Machine-learning estimates, not calculations

Task: estimate the ML-r2SCAN+rVV10 result for hcp Os(0001) on cubic V3Sn(100).
Answer: interface separation energy 4.77 J m⁻²

Q: What does ML-r2SCAN+rVV10 give for hexagonal Co(0001) on orthorhombic CaBr2(010) (remark: this method failed a lab check: work of separation)?
A: The interface separation energy is 0.68 J m⁻².

Task: estimate the ML-r2SCAN+rVV10 result for fcc Ag(100) on β-Mo2N(001).
Answer: interface separation energy 2.23 J m⁻²

Task: estimate the ML-r2SCAN+rVV10 result for Pm-3m ScPd3(110) on C2/m Al2O3(100) (remark: this method failed a lab check: work of separation).
Answer: interface separation energy 1.1 J m⁻²

Q: What does ML-r2SCAN+rVV10 give for orthorhombic SrSn(111) on orthorhombic Sb2S3(101) (remark: this method failed a lab check: work of separation)?
A: The interface separation energy is 0.84 J m⁻².

Task: estimate the ML-r2SCAN+rVV10 result for rhombohedral PdCoO2(01-12) on trigonal SrZn2P2(0001) (remark: this method failed a lab check: work of separation).
Answer: interface separation energy 0.93 J m⁻²

Q: What does ML-r2SCAN+rVV10 give for Fm-3m DyH2(111) on Cmcm InVO4(010) (remark: this method failed a lab check: work of separation)?
A: The interface separation energy is 2.17 J m⁻².

Q: What does ML-r2SCAN+rVV10 give for I4/mmm NbPd3(101) on Im-3m K(110)?
A: The interface separation energy is 1.47 J m⁻².

Task: estimate the ML-r2SCAN+rVV10 result for CsCl-type TbZn(100) on orthorhombic GeS(001) (remark: this method failed a lab check: work of separation).
Answer: interface separation energy 3.5 J m⁻²

Q: What does ML-r2SCAN+rVV10 give for TiSi2(001) (Fddd) on tetragonal FePt(101)?
A: The interface separation energy is 4.21 J m⁻².

Task: estimate the ML-r2SCAN+rVV10 result for P4/mcc NbTe4(100) on R-3m TlErS2(0001) (remark: this method failed a lab check: work of separation).
Answer: interface separation energy 0.23 J m⁻²

Q: What does ML-r2SCAN+rVV10 give for orthorhombic Rb2P3(001) on tetragonal Sr4P2O(101)?
A: The interface separation energy is 0.52 J m⁻².

Q: What does ML-r2SCAN+rVV10 give for monoclinic TiO(001) on CsCl-type TmTl(100)?
A: The interface separation energy is 2.93 J m⁻².

Task: estimate the ML-r2SCAN+rVV10 result for orthorhombic PdSe2(001) on trigonal BaZnO2(01-12).
Answer: interface separation energy 0.79 J m⁻²

Q: What does ML-r2SCAN+rVV10 give for cubic Nb3Ge(100) on cubic PbTe(100) (remark: this method failed a lab check: work of separation)?
A: The interface separation energy is 1.84 J m⁻².

Q: What does ML-r2SCAN+rVV10 give for Pnma Ru4Si3(001) on R-3m Bi(01-12)?
A: The interface separation energy is 2.04 J m⁻².